Calculated results with some random noise added

| Compound | Space group | Case | Method | Remark | Result |
|---|---|---|---|---|---|
| zinc-blende GaP | - | complex of Zn occupying one Ga site and Zn substituting for Ga at nearest-neighbour separation | approximate HSE06 | - | fixed-charge binding energy (q = -1) -0.18 eV |
| monoclinic HfO2 | P21/c | Ca_Hf-Y_Hf pair | approximate HSE06 | the host may rearrange around Ca_Hf–Y_Hf(-1) | thermodynamic charge transition level (-1/-3) from the valence band 1.73 eV |
| anatase TiO2 | - | Nb at a Ti site beside a Mg_Ti substitution | approximate HSE06 | the host may rearrange around Mg_Ti–Nb_Ti(+2); the host may rearrange around Mg_Ti(+1) | complex binding energy, Mg_Ti(+1) + Nb_Ti(+1) → Mg_Ti–Nb_Ti(+2) 0.31 eV |
| SiC | P63mc | migration of interstitial beryllium, 4H, charge +2 | approximate HSE06 | - | kinetic barrier to long-range diffusion (within the (0 0 1) plane) 1.95 eV |
| α-Al2O3 | - | C_Al-Ga_Al pair | approximate HSE06 | C_Al–Ga_Al(-5) can rearrange into a lower defect; C_Al–Ga_Al(-5) has rearranged away from the named sites; the host may rearrange around C_Al–Ga_Al(-5); some electrons of C_Al–Ga_Al(-5) may be the host's own; C_Al–Ga_Al(-5) may not be converged; the host may rearrange around C_Al(-3); some electrons of Ga_Al(-2) may be the host's own | equilibrium binding energy at the conduction band's bottom 1.82 eV |
| bixbyite Y2O3 | - | nearest-neighbour configuration of the V_O defect and Zr at a site normally held by Y | approximate HSE06 | - | binding energy in the neutral charge state 0.45 eV |
| 2H-MoS2 | P63/mmc | Cl_S substitutional defect paired with F at a site normally held by S at nearest-neighbour distance | approximate HSE06 | Cl_S–F_S(+2) has its parts in two layers | complex binding energy with E_F at the valence band's top 0.28 eV |
| cubic CaF2 | - | empty Ca lattice site in the first coordination shell of the Na-on-Ca substitution | approximate HSE06 | - | binding energy (positive if they attract) (Na_Ca(-1) + v_Ca(-1) → Na_Ca–v_Ca(-2)) -0.27 eV |
| α-Ge | - | bismuth at a germanium site next to phosphorus on the germanium site | approximate HSE06 | - | binding energy for E_F pinned at the conduction band's bottom 0.57 eV |
| HfZrO4 | Pc | complex of La on the Hf sublattice and the Al-on-Hf substitution at nearest-neighbour separation, an ordered alloy | approximate HSE06 | the host may rearrange around Al_Hf–La_Hf(0) | stabilization energy of the pair in Al_Hf(0) + La_Hf(0) → Al_Hf–La_Hf(0) 1.44 eV |
| monoclinic ZrO2 | P21/c | Al substituting for Zr and F substituting for O on neighbouring sites | approximate HSE06 | the host may rearrange around Al_Zr(+1) | binding energy when E_F lies at the host's own trapped hole's level -0.07 eV |
| cubic Sc2O3 | - | single F atom replacing O adjacent to one Mg atom in place of a host Sc atom | approximate HSE06 | - | binding energy (positive if they attract) (F_O(+1) + Mg_Sc(0) → F_O–Mg_Sc(+1)) 0.23 eV |